Properties predicted by machine learning for known or invented materials:

Sr2MgWO6 (P21/c, No. 14), (0 0 1) facet, from the bulk band edges by ML-HSE -> ionisation energy 5.43 eV
SnO2(100) grown on InP(100) by ML-r2SCAN+rVV10 with HSE06 band edges -> valence-band edge of SnO2 above that of InP -2.58 eV
ZrMgCoPt (F-43m, No. 216) by ML-r²SCAN -> unscreened plasma frequency 3.66 eV
Rh(100)/PbSe(100) interface by ML-r2SCAN+rVV10 with HSE06 band edges (remark: this method failed a lab check) -> φ_Bn -0.08 eV
TmLuH4Cl2O4 (C2, No. 5) by ML-r²SCAN -> r2SCAN electronic dielectric constant 3.12
amorphous Si0.68Ti0.32O0.444N1.037 by ML-r2SCAN+rVV10 (remark: a learned potential made the glass) -> tensile modulus 174 GPa
Sn5Be4Fe4 (I4/m, No. 87) by ML-r²SCAN -> bulk elastic modulus 81 GPa
film of LaIr2 on AlGaN2(0001) by ML-r²SCAN -> interface energy per unit area 1.28 J m-2
BaF2(111)/Co2MnGa(100) interface by ML-r2SCAN+rVV10 (remark: this method failed a lab check) -> work of separation 0.86 J m-2
Tl2SiS3 (C2/c, No. 15) by ML-r2SCAN+rVV10 (remark: without LO-TO splitting) -> top zone-centre optical mode 573 cm-1
Li2Cr(HfO3)(PO4) (P-1, No. 2) by ML-r2SCAN+U, with HSE06's ε∞ -> ε_s 11.4
Ag2CdSiS4 (I-42m, No. 121), (0 0 1) facet by ML-r²SCAN -> ionisation energy 5.27 eV
amorphous Ge36Ta16Sb6Se42 by an ML model of a learned potential -> density 5.27 g cm⁻³
Ta5AlCo (Cm) by ML-r²SCAN -> heat of formation -0.13 eV per atom
amorphous Ga6Ge4Sb9S81 by an ML model of a learned potential -> density 2.68 g cm⁻³
crystalline MoMnC2/a-ZrO2, interfacial oxygen 4.5 nm⁻² by ML-r²SCAN (remark: a learned potential made the glass; this method failed a lab check) -> effective workfunction Φ_eff 4.19 eV
amorphous 90Nb2O5·10La2O3 by ML-r2SCAN+rVV10 (remark: a learned potential made the glass) -> tensile modulus 66 GPa
Ir29Cd7 (Pmm2, No. 25) by ML-r²SCAN -> G 118 GPa
SrCr2Al (Pnma, No. 62), (1 0 1) facet by ML-r²SCAN -> specific surface energy 0.84 J m-2
amorphous Ga49Ge44La7 oxide by ML-r2SCAN+rVV10 (remark: a learned potential made the glass) -> tensile modulus 85 GPa
K2PdO3 (C2/m, No. 12) by ML-r²SCAN -> ε_s 10.1
BaRhGa4 (Pmma, No. 51) by ML-r²SCAN (remark: without LO-TO splitting) -> top zone-centre optical mode 273 cm-1
ordered Mg1.5Zn0.5Pt (Pnma, No. 62), (1 0 1) facet by ML-r²SCAN -> WF 3.64 eV
Ag with Ga in solid solution (650 K) by ML-r²SCAN -> grain boundary segregation free energy -0.19 eV
Sr3Ga2P4 (Pnnm, No. 58), (1 0 0) facet, from the bulk band edges by ML-HSE -> ionisation energy 3.48 eV
Na2HfSi2O7 (P21/m, No. 11) by ML-r²SCAN -> m_h 3.2 m_0
RbTbSiS4 (P212121, No. 19) by ML-r2SCAN+rVV10 (remark: without LO-TO splitting) -> top zone-centre optical mode 574 cm-1
Nb3Cd2B4 (R-3m, No. 166) by ML-r²SCAN -> bulk elastic modulus 170 GPa
amorphous Ni41W18B18P23 by ML-r²SCAN (remark: a learned potential made the glass; the modulus is about 15% above a fully relaxed glass's) -> tensile modulus 160 GPa
Nb on SiGe(110) by ML-r2SCAN with HSE06 band edges (remark: this method failed a lab check) -> φ_Bn 0.59 eV
amorphous 65.8SiO2·24.2P2O5·10.1Al2O3 by ML-r²SCAN (remark: a learned potential made the glass) -> DC dielectric constant 4.19
TiMnSnMo3O11 (P-1, No. 2) by ML-r2SCAN+U -> m_h 5.5 m_0